Approximate values from a learned model for known or invented materials (not first-principles results):

1. Zr5Si3 contact to AlGaAs2 (001): ML-r²SCAN interfacial energy γ 0.22 J/m2
2. ZrVSi contact to AlGaN2 (000-1): ML-r²SCAN interfacial energy γ 0.38 J/m2
3. HfSi on InAs(110): ML-r²SCAN interfacial energy γ 0.87 J/m2
4. ScAl3 on Si(110): ML-r²SCAN interfacial energy γ 0.89 J/m2
5. ScRu contact to Si (001), with interfacial Bi: ML-r²SCAN interfacial energy γ -0.35 J/m2
6. ScRe2 contact to InGaAs2 (001): ML-r²SCAN interfacial energy γ 0.18 J/m2
7. WRh3 on Ge(110): ML-r²SCAN interfacial energy γ 0.31 J/m2
8. Sc3In on diamond(111): ML-r²SCAN interfacial energy γ 1.88 J/m2